Surrogate-model predictions

a film of Fm-3m InTe(110) on R-3c LaCuO<sub>3</sub>(11-20) was studied in ML-r2SCAN+rVV10, where its work of separation equals 1.4 J/m².
Within ML-r2SCAN+rVV10, a film of Pm-3m RuAl(100) on P4/nmm NdOCl(001) (remark: this method failed a lab check: work of separation) is found to have a work of separation of 0.9 J/m².
Pm-3m LaZn(110) on P21/c Pd7Se2(10-1) was studied in ML-r2SCAN+rVV10, where its work of separation equals 3.3 J/m².
a film of P3<sub>1</sub>21 BaZnO<sub>2</sub>(10-10) on P-3m1 La<sub>2</sub>O<sub>3</sub>(01-11) was studied in ML-r2SCAN+rVV10, where its work of separation equals 1.2 J/m².
TiAl(101) on O-ended PdCoO2(0001) (delafossite structure) was studied in ML-r2SCAN+rVV10 (remark: this method has passed no lab check, and failed one on pairs that react), where its work of separation equals 5 J/m².
a film of P6<sub>3</sub>/mmc Ru(10-10) on Fm-3m LuS(100) was studied in ML-r2SCAN+rVV10, where its work of separation equals 2.9 J/m².
Within ML-r2SCAN+rVV10, the B-terminated AlB<sub>2</sub>(0001)/Fe(110) interface (remark: this method has passed no lab check, and failed one on pairs that react) is found to have a work of separation of 4.4 J/m².
a film of I-42d AgGaS<sub>2</sub>(101) on Pbam Ca<sub>2</sub>SnO<sub>4</sub>(111) was studied in ML-r2SCAN+rVV10, where its work of separation equals 1.3 J/m².
Within ML-r2SCAN+rVV10, P21/c MoO2(10-1) on R-3c Ti2O3(01-12) is found to have a work of separation of 2.7 J/m².
P-62m TaN(10-10) on P-4m2 InGaP2(100) [zincblende (110)] was studied in ML-r2SCAN+rVV10 (remark: this method failed a lab check: work of separation), where its work of separation equals 2.1 J/m².
Within ML-r2SCAN+rVV10, a film of Fm-3m Pt(100) on P-43m Cu<sub>3</sub>TaS<sub>4</sub>(100) (remark: this method failed a lab check: work of separation) is found to have a work of separation of 1.7 J/m².
Within ML-r2SCAN+rVV10, a film of Pm-3m Pd<sub>3</sub>Sn(100) on Fm-3m YP(100) is found to have a work of separation of 2.8 J/m².
Within ML-r2SCAN+rVV10, a film of Pm-3m ScPd<sub>3</sub>(110) on Pm-3m VIr<sub>3</sub>(110) is found to have a work of separation of 5.6 J/m².
Within ML-r2SCAN+rVV10, a film of Fm-3m LaSb(100) on Fm-3m BaSe(100) (remark: this method failed a lab check: work of separation) is found to have a work of separation of 1 J/m².
Within ML-r2SCAN+rVV10, a film of P-3m1 PtSe<sub>2</sub>(0001) on I4/mmm NbGa<sub>3</sub>(001) is found to have a work of separation of 1.2 J/m².
Co(0001) on Li3PO4(010) (lithiophosphate structure) was studied in ML-r2SCAN+rVV10 (remark: this method failed a lab check: a work of adhesion's change between two substrates), where its work of separation equals 0.7 J/m².
Within ML-r2SCAN+rVV10, I-42m Cu2HgGeS4(001) on Fm-3m KI(100) is found to have a work of separation of 0.3 J/m².
Within ML-r2SCAN+rVV10, I41/amd ScPO4(110) on R-3c Cr2O3(01-12) is found to have a work of separation of 0.8 J/m².
Within ML-r2SCAN+rVV10, monoclinic SrBi₂O₄(100)/tetragonal Cu₂ZnGeS₄(110) is found to have a work of separation of 0.3 J/m².
Within ML-r2SCAN+rVV10, a film of Pm-3m Ni<sub>3</sub>Ge(110) on P2<sub>1</sub>3 RuGe(100) (remark: this method failed a lab check: work of separation) is found to have a work of separation of 4 J/m².
Within ML-r2SCAN+rVV10, Cmmm Nb5B6(010) on Fm-3m CaTe(100) (remark: this method failed a lab check: work of separation) is found to have a work of separation of 1.7 J/m².
Within ML-r2SCAN+rVV10, a film of R-3m NaInSe<sub>2</sub>(10-14) on Fm-3m CaS(100) is found to have a work of separation of 0.9 J/m².
I41/amd TbPO4(100) on F-43m AlSb(110) was studied in ML-r2SCAN+rVV10, where its work of separation equals 0.9 J/m².
Within ML-r2SCAN+rVV10, a film of Cmcm Nb<sub>2</sub>B<sub>3</sub>(010) on P4/mmm TaRu(111) is found to have a work of separation of 4.4 J/m².